Learned estimates of DFT results for materials that may not exist (not calculations):

We ran ML-r²SCAN+rVV10 on NdTlH2I4 (Immm) and found that its cohesive energy Ec including the spin-orbit interaction is 2.83 eV atom⁻¹.

We ran ML-r²SCAN+rVV10 on Pu8AuAs4Se3 (R-3m) and found that its ε″ (interband, 5 eV) is 8.21.

We ran ML-r2SCAN on Sr24Mg2ZnIn9Ru3 (P-4m2) and found that its visible light transmission (VLT) through a 10 nm film is 38.5 %.

When Sc6AsSe5 (Pm) is calculated with ML-r2SCAN, the ε″ (interband, 1 eV) is 12.6.

We ran ML-r2SCAN on ScCu6Al6 (Amm2) and found that its elastic stiffness constant C66 is 76.1 GPa.

When Ba5Y8Zn4O21 (I4/m) is calculated with ML-r2SCAN, the electron mass parallel to the c-axis is 1.19 mₑ.

We ran ML-r²SCAN+rVV10 on R3m InGaZnO4(11-20) on P41212 SiO2(001) and found that its interfacial dipole is -3.17 eV.

We ran ML-r2SCAN on Zr3Ta9Pd3N4 (R-3m) and found that its spectral width of the hyperbolic regime is 0.000 eV.